Machine-learning estimates for possibly hypothetical materials (not calculations):

1. Sr2SiGeSe6 [I4/mmm]: ML-r²SCAN mass per unit volume 4.74 g/cm^3